Machine-learning estimates, not calculations

Formula & Symmetry & Case & Method & Result \\
\hline
4H-SiC & P63mc & Ca on Si's site next to Cl on C's site & ML-estimated HSE & association energy (isolated defects minus complex) for E_F at the VBM 1.47 eV \\
corundum (Al2O3) & - & complex of a Ge atom occupying an Al lattice site and a Si atom occupying an O lattice site (GeAl–SiO) & ML-estimated HSE & association energy (isolated defects minus complex) for E_F at midgap 1.85 eV \\
CaF2 & Fm-3m & Al on Ca's site next to interstitial K & ML-predicted HSE & association energy (isolated defects minus complex) for neutral pair from neutral constituents 1.87 eV \\
hafnon (HfSiO4) & - & complex of a Ta atom occupying a Si lattice site and a Ti atom occupying a Si lattice site (TaSi–TiSi) & estimated HSE & association energy (isolated defects minus complex) for (Ta_Si-Ti_Si)′′ formed from Ta_Si′ + Ti_Si′ 0.31 eV \\
monoclinic HfO2 & - & complex of a Cu atom occupying a Hf lattice site and F at an interstitial site (Cu_Hf–F_i) & ML-predicted HSE & association energy (isolated defects minus complex) for (Cu_Hf-F_i)′′′′ formed from Cu_Hf′′′ + F_i′ -0.09 eV \\
monoclinic Ga2O3 & - & complex of a Cl atom occupying an O lattice site and a Mo atom occupying a Ga lattice site (ClO–MoGa) & ML-HSE & association energy (isolated defects minus complex) for (Cl_O-Mo_Ga)^{••••} formed from Cl_O^{•} + Mo_Ga^{•••} -1.36 eV \\
rutile TiO2 & P4_2/mnm & complex of an Ag atom occupying a Ti lattice site and a Hf atom occupying a Ti lattice site (AgTi–HfTi) & ML-HSE & association energy (isolated defects minus complex) for Fermi level at the host's own trapped hole's level -0.01 eV \\
diamond (C) & - & complex of substitutional Cl and O at an interstitial site (Cl_C–O_i) & estimated HSE & association energy (isolated defects minus complex) for E_F at midgap 3.7 eV \\
wurtzite AlN & P63mc & Mn on Al's site next to W on Al's site & ML-HSE & association energy (isolated defects minus complex) for (Mn_Al-W_Al)^{••} formed from Mn_Al^{×} + W_Al^{••} 0.93 eV \\
A-type La2O3 & - & complex of a Fe atom occupying a La lattice site and a Ga atom occupying an O lattice site (FeLa–GaO) & surrogate HSE & association energy (isolated defects minus complex) for (Fe_La-Ga_O)^{•••••} formed from Fe_La^{×} + Ga_O^{•••••} 1.36 eV \\
tetragonal SrTiO3 & I4/mcm & complex of a Be atom occupying a Sr lattice site and a La atom occupying a Ti lattice site (BeSr–LaTi) & ML-HSE & association energy (isolated defects minus complex) for (Be_Sr-La_Ti)^{×} formed from Be_Sr^{×} + La_Ti^{×} 0.82 eV \\
sinoite (Si2N2O) & - & complex of a Ba atom occupying a Si lattice site and a N self-interstitial (Ba_Si–N_i) & surrogate HSE & association energy (isolated defects minus complex) for E_F at the VBM 1.45 eV \\